ML-r²SCAN gives NaCu4S4 in P-3m1 a reflectance (450 nm) of 22 %.